Machine-learning estimates for materials that may not exist.

Ho₅Ge₃Pb (space group P6̄) / ML-r²SCAN / Drude plasma energy ħΩ_p: 2.1 eV
MgTi₂CoO₆ (space group R3) / ML-r²SCAN+U (remark: without LO-TO splitting) / top zone-centre optical mode: 716 cm-1